# Values estimated by a neural network (not first-principles results)

[ML-r²SCAN] Al2GeSe [I-42d], (001) surface: estimated surface gap = 0.94 eV
[ML-r²SCAN+rVV10] trigonal YbMg2Bi2 [P-3m1]: average volume per atom = 29.5 Å³ per atom
[ML-r²SCAN+rVV10 shifted to the HSE06 gap] triclinic N16H8F8I4S2 [P-1]: n∞ = 1.90
[ML-r²SCAN+U] rhombohedral Cs2Cu3O4 [R-3m]: maximum magnetic moment on an individual atom = 0.60 μB
[ML-r²SCAN with spin–orbit coupling] RbSnClH2 [P-31m]: bandgap (r2SCAN, SOC included) = 2.14 eV
[ML-r²SCAN] monoclinic LiAgZnGeO4 [Pc]: frequency of the highest polar LO mode = 803 cm⁻¹
[ML-r²SCAN] cubic Co4Ni8Zn3Si [Pm-3m]: maximum magnetic moment on an individual atom = 1.93 μB
[ML-r²SCAN] RuCu2 [Immm]: elastic stiffness C12 = 182 GPa
[ML-r²SCAN+rVV10] orthorhombic Zn2BeSb2 [Pnma]: ρ = 5.88 g/cm^3
[ML-r²SCAN] tetragonal Th16SiGe3C12 [P4mm]: average volume per atom = 21.0 Å³ per atom
[ML-r²SCAN] Cs8SnP4 [Fd-3m]: highest Γ-point LO phonon wavenumber = 259 cm⁻¹
[ML-r²SCAN] rhombohedral Ti2In2Ni2CO [R-3m]: elastic stiffness C13 = 91 GPa
[ML-r²SCAN+rVV10] Pnma CaSnO3(010) on C2/m CoGe(100), fit 2: shortest interatomic distance across the interface = 1.87 Å
[ML-r²SCAN+rVV10] rhombohedral Sc3In3ZrTe8 [R-3m]: phonon free energy at 298 K = -59 meV atom⁻¹
[ML-r²SCAN+U] orthorhombic Ni3WO6 [Pnnm]: estimated minimum direct energy gap = 2.41 eV
[ML-r²SCAN] hexagonal Hf3Sn7O20 [P6_3]: non-SOC r2SCAN band gap = 2.85 eV